Estimates for ideal, clean interfaces

ML-r²SCAN+rVV10 gives YB<sub>12</sub>(111) on SrCaSn(100) (remark: this method failed a lab check: work of separation) a W<sub>sep</sub> of 1.7 J m⁻².
ML-r²SCAN+rVV10 predicts that IrO<sub>2</sub>(110) on NbSi<sub>2</sub>(0001) has a W<sub>sep</sub> of 3.4 J m⁻².
ML-r²SCAN+rVV10 gives β-Co(100) on Zr<sub>2</sub>Ni(101) a W<sub>sep</sub> of 4.3 J m⁻².
ML-r²SCAN+rVV10 predicts that TbZn(110) on ScRh<sub>3</sub>(110) has a W<sub>sep</sub> of 3.9 J m⁻².
ML-r²SCAN+rVV10 gives C2/c Cu6Sn5(100) on R-3m HgIn(01-12) a W<sub>sep</sub> of 1.4 J m⁻².
ML-r²SCAN+rVV10 gives NbO<sub>2</sub>(100) on PbSe(110) a W<sub>sep</sub> of 0.5 J m⁻².
ML-r²SCAN+rVV10 predicts that Si<sub>2</sub>N<sub>2</sub>O(100) on FeSe<sub>2</sub>(001) has a W<sub>sep</sub> of 2.1 J m⁻².
ML-r²SCAN+rVV10 predicts that Zr<sub>2</sub>Ni(101) on YPt<sub>3</sub>(100) has a W<sub>sep</sub> of 5.3 J m⁻².
ML-r²SCAN+rVV10 predicts that MnGa(001) on BaGeO<sub>3</sub>(001) (remark: this method failed a lab check: work of separation) has a W<sub>sep</sub> of 0.9 J m⁻².
ML-r²SCAN+rVV10 predicts that Nb<sub>3</sub>Au(111) on hexagonal ZnS(10-10) [4H polytype] (remark: this method failed a lab check: work of separation) has a W<sub>sep</sub> of 2.2 J m⁻².
ML-r²SCAN+rVV10 gives Y<sub>4</sub>C<sub>5</sub>(010) on Ho(0001) a W<sub>sep</sub> of 2.9 J m⁻².
ML-r²SCAN+rVV10 gives P63mc CdSe(11-20) on Fm-3m Cs2SnCl6(100) a W<sub>sep</sub> of 0.2 J m⁻².
ML-r²SCAN+rVV10 predicts that CaO(100) on Rh<sub>2</sub>O<sub>3</sub>(100) has a W<sub>sep</sub> of 1.2 J m⁻².
ML-r²SCAN+rVV10 gives Pnma TiB(210) on Fm-3m LaH2(110) a W<sub>sep</sub> of 1.7 J m⁻².
ML-r²SCAN+rVV10 predicts that the cubic Tl2PtCl6 (100)/cubic CdTe (110) interface has a W<sub>sep</sub> of 0.4 J m⁻².
ML-r²SCAN+rVV10 gives Ti<sub>2</sub>GaN(0001) on Cr<sub>2</sub>O<sub>3</sub>(01-12) (remark: this method failed a lab check: work of separation) a W<sub>sep</sub> of 4.5 J m⁻².
ML-r²SCAN+rVV10 gives Ir(110) on Pt<sub>3</sub>Ge<sub>2</sub>(100) a W<sub>sep</sub> of 4.3 J m⁻².
ML-r²SCAN+rVV10 gives Ce(111) on C(111) (diamond structure) (remark: this method failed its lab check) a W<sub>sep</sub> of 2.2 J m⁻².
ML-r²SCAN+rVV10 predicts that Pnnm CaCl2(100) on Pnma Sr2Si(010) has a W<sub>sep</sub> of 0.6 J m⁻².
ML-r²SCAN+rVV10 gives NbP(103) on tetragonal YSi<sub>2</sub>(103) a W<sub>sep</sub> of 2 J m⁻².
ML-r²SCAN+rVV10 predicts that Fm-3m Co2FeAl(110) on Pm-3m Pd3Sn(110) has a W<sub>sep</sub> of 3.7 J m⁻².
ML-r²SCAN+rVV10 predicts that Ti<sub>2</sub>AlN(0001) on CaP(10-10) (remark: this method failed a lab check: work of separation) has a W<sub>sep</sub> of 2.9 J m⁻².
ML-r²SCAN+rVV10 predicts that LiPd(10-11) on trigonal SiO<sub>2</sub>(10-10) (remark: this method failed a lab check: work of separation) has a W<sub>sep</sub> of 3.2 J m⁻².
ML-r²SCAN+rVV10 predicts that In(101) on Mo2B(101) (CuAl2 structure) (remark: this method has passed no lab check, and failed one on pairs that react) has a W<sub>sep</sub> of 2.7 J m⁻².